Output of a DFT surrogate

With ML-r²SCAN, we obtain for Sn$_{3}$Cu$_{2}$Al$_{7}$ (No. 166) a modulus of rigidity (G) of 27.7 GPa.
With ML-r2SCAN+U, we obtain for a neutral missing oxygen atom ($\mathrm{v_{O}}$) in Sr$_{3}$Mn$_{2}$Si$_{4}$O$_{14}$ (No. 15) (μ_O at the O-rich limit) a defect formation energy of 3.33 eV.
With ML-HSE06, we obtain for magnesium-site chromium ($\mathrm{Cr_{Mg}}$) in magnesium metagermanate (MgGeO$_{3}$) (No. 63) (remark: further charges may be stable) a transition level ε(+/0) measured from the VBM of 3.62 eV.
Calculations on R-3m Bi(0001) on Pm-3m LuMg(111) with ML-r2SCAN+rVV10 (remark: this method failed a lab check) yield an interfacial work of separation of 2.25 J m⁻².